* KPaTe2(110) slab (I-4m2, no. 119): ML-r2SCAN E_vac − EF 2.80 eV
* GdYCu2O4 (P-3m1), (01-11) surface: ML-r2SCAN ionisation energy 4.38 eV
* Hg2MgSe3 (Imm2, no. 44): ML-r2SCANh E_f -0.71 eV atom⁻¹
* AlRh2(01-14) slab (P-3m1, no. 164): ML-r2SCAN E_vac − EF 4.84 eV
* amorphous SiLaZrON (24 at.% Si, 8.3 at.% La, 5.3 at.% Zr, 45.6 at.% O and 16.9 at.% N): ML-r2SCAN+rVV10 (remark: a learned potential made the glass) energy of formation ΔEf -2.70 eV atom⁻¹
* F6GeRa (R-3m, no. 166), iron incorporated on the germanium sublattice: ML-DD-RSH-CAM (remark: further charges may be stable) (0/−1) level relative to the valence band maximum 4.99 eV
* amorphous Si0.8B0.2O1.63N0.18 deposited on Si: ML-r2SCAN with hybrid band edges (remark: a learned potential made the glass; this method failed a lab check) Ec(Si0.8B0.2O1.63N0.18) - Ec(Si) 3.11 eV
* NaO8TlW2(110) slab (C2/c, no. 15), from the bulk band edges: ML-r2SCAN ionisation energy 8.16 eV